| Compound | Symmetry | Case | Functional | Result |
|---|---|---|---|---|
| rhombohedral Cu1 Pd1 Sr2 (01$\bar{1}$8) surface | R3m | - | an ML model of the study of adsorption in HSE06+D4 (starting from r2SCAN's structures) | ΔE_N* (HSE06+D4) -0.2 eV |
| Nd3Co13B2 | P6/mmm | (10-10) surface | ML-RPBE | ΔE_OH* (RPBE) -1.5 eV |
| La4YTe7 | Cm | (001) surface | ML-RPBE | ΔE_H$_2$O* (RPBE) -1.0 eV |
| tetragonal Au2 Fe3 La4 Sc4 Zn3 (110) surface | P4/mmm | - | an ML model of the study of adsorption in HSE06+D4 (starting from r2SCAN's structures) | energy of adsorption of CO from the D4-corrected HSE06 hybrid functional -2.6 eV |
| Ti2RhPt | C2/m | (40-1) surface | ML-RPBE | ΔE_CO* (RPBE) -1.6 eV |
| Pd3Te | P-6m2 | (11-22) surface | an ML model of the study of adsorption in HSE06+D4 (starting from r2SCAN+rVV10's structures) | energy of adsorption of CO from the D4-corrected HSE06 hybrid functional -1.7 eV |
| Ti2GeSe | P63/mmc | (0001) surface | ML-r2SCAN meta-GGA | adsorption energy E$_{ads}$ of H at the r2SCAN level -1.1 eV |
| orthorhombic Co1 Ga1 Ta1 (101) surface | Pnma | - | ML-RPBE | hydrogen adsorption energy calculated with the RPBE functional -0.8 eV |